Be₂AlPS₂ [#186], (11-20) slab
functional: ML-r²SCAN
IP: 6.17 eV